- Rb₂MoCl₆ [C2/m, No. 12]: ML-r2SCAN+U+rVV10 Debye temperature of the mean phonon frequency 276 K
- Nd₂GeO₅ [Pnma, No. 62]: ML-r²SCAN Debye temperature of the mean phonon frequency 650 K
- Ba₅Ti₂N₆ [C2/c, No. 15]: ML-r²SCAN Debye temperature of the mean phonon frequency 506 K
- Na₂PuF₆ [C2/m, No. 12]: ML-r2SCAN+U Debye temperature of the mean phonon frequency 445 K
- WIr₄Pb [I4/mmm, No. 139]: ML-r²SCAN Debye temperature of the mean phonon frequency 248 K
- Na₂CoS₂ [Ibam, No. 72]: ML-r²SCAN Debye temperature of the mean phonon frequency 339 K
- Cu₃Cr₈SnS₁₆ [R3m, No. 160]: ML-r²SCAN Debye temperature of the mean phonon frequency 462 K
- TiV₂Si₆ [P6₃/m, No. 176]: ML-r²SCAN Debye temperature of the mean phonon frequency 571 K
- PdCO₃ [P2/c, No. 13]: ML-r2SCAN+U Debye temperature of the mean phonon frequency 1067 K
- Ba₂Y₃Al₄ [C2/m, No. 12]: ML-r²SCAN Debye temperature of the mean phonon frequency 275 K
- AgMg₁₅O₁₆ [I4/mmm, No. 139]: ML-r²SCAN Debye temperature of the mean phonon frequency 730 K
- TlNbO₃ [Amm2, No. 38]: ML-r²SCAN Debye temperature of the mean phonon frequency 568 K
- BaCaH₂O₃ [P1, No. 1]: ML-r²SCAN Debye temperature of the mean phonon frequency 1196 K
- BiScTe₃ [P2/m, No. 10]: ML-r2SCAN+rVV10 Debye temperature of the mean phonon frequency 205 K
- Y₄AgBiAs₃Rh₃ [I4₁md, No. 109]: ML-r²SCAN Debye temperature of the mean phonon frequency 264 K
- Sr₃In₄Ga₂O₁₂ [Fd3̄m, No. 227]: ML-r²SCAN Debye temperature of the mean phonon frequency 601 K
- Ca₅Sc₂Cu₃O₁₁ [C2/m, No. 12]: ML-r²SCAN Debye temperature of the mean phonon frequency 600 K
- Cs₂RbPaSe₄ [P2/m, No. 10]: ML-r2SCAN+rVV10 Debye temperature of the mean phonon frequency 184 K
- SrTe2 [C2/c]: ML-r²SCAN Debye temperature of the mean phonon frequency 170 K
- KNiHgSiSe₄ [I4̄, No. 82]: ML-r²SCAN Debye temperature of the mean phonon frequency 296 K
- BP [P63mc]: ML-r²SCAN Debye temperature of the mean phonon frequency 1057 K
- TiVO₃ [Pnma, No. 62]: ML-r2SCAN+U Debye temperature of the mean phonon frequency 711 K
- FeCr₃Se₆ [P4/nmm, No. 129]: ML-r²SCAN Debye temperature of the mean phonon frequency 320 K
- BeZnReN₃ [Cmc2₁, No. 36]: ML-r²SCAN Debye temperature of the mean phonon frequency 881 K